Rough figures, taken from calculations and perturbed at random

We ran approximate HSE06 on N substituting for O adjacent to C substituting for Al (N_O–C_Al) in sapphire (Al2O3) and found that its Eb (C_Al^- + N_O^- ⇌ (C_Al–N_O)^2-, positive = bound) is 1.71 eV.